Neural-network predictions for real and hypothetical materials (not calculations)

Calculations on BaCaRh$_2$O$_2$ (space group P$\bar{4}$m2, #115) with ML-DFT (r2SCAN) yield an imaginary dielectric function ε$_2$(633 nm) of 5.8.
With ML-DFT (r2SCAN), we obtain for MgNb$_5$ (space group C2/m, #12) an imaginary dielectric function ε$_2$(633 nm) of 24.9.
With ML-DFT (r2SCAN), we obtain for BaLaSb$_4$Ge$_4$ (space group Cm, #8) an imaginary dielectric function ε$_2$(633 nm) of 21.5.
Calculations on MgTiPtAg (space group F$\bar{4}$3m, #216) with ML-DFT (r2SCAN) yield an imaginary dielectric function ε$_2$(633 nm) of 16.9.